Estimates for ideal, clean interfaces

CrO2(100) with a NbC(100) overlayer was studied in ML-estimated r2SCAN+rVV10, where its work of separation equals 1.66 J/m². Within ML-estimated r2SCAN+rVV10, FeAl3Si2(100) with a Mo(100) overlayer is found to have a work of separation of 4.35 J/m². IrGe4(0001) with a Be(0001) overlayer was studied in ML-estimated r2SCAN+rVV10, where its work of separation equals 2.72 J/m². Within ML-estimated r2SCAN+rVV10, BaSrTi2O6(110) [perovskite (100)] with a ZrSiSe(001) overlayer (remark: this method failed a lab check: work of separation) is found to have a work of separation of 0.53 J/m². Within ML-estimated r2SCAN+rVV10, BaSe(100) with a Ca3SnO(100) overlayer is found to have a work of separation of 0.7 J/m². P-3m1 PtSe2(0001) on Fm-3m Cs2PtCl6(111) was studied in ML-estimated r2SCAN+rVV10 (remark: this method failed a lab check: work of separation), where its work of separation equals 0.3 J/m². Within ML-estimated r2SCAN+rVV10, AuZn(110) with a Nb5B6(010) overlayer is found to have a work of separation of 3.42 J/m². P21212 Pd7Se4(110) on I-42d CuInS2(101) was studied in ML-estimated r2SCAN+rVV10 (remark: this method failed a lab check: work of separation), where its work of separation equals 1.37 J/m².